Surrogate-model predictions

- ferroelectric orthorhombic HfO2, single Sc atom replacing Hf adjacent to Ba occupying one Hf site: surrogate HSE06 binding energy evaluated at mid-gap -0.17 eV
- 4H-SiC (P63mc), Be on Si's site next to Bi on C's site: ML-HSE06 association energy for Be_Si(0) + Bi_C(+2) → Be_Si–Bi_C(+2) 3.04 eV
- monoclinic Ga2O3, nearest-neighbor pair of a Mn atom at an interstitial site and Cl replacing an O atom: ML-estimated HSE06 binding energy (positive if they attract) (Cl_O(+1) + Mn_i(+2) → Cl_O–Mn_i(+3)) -1.03 eV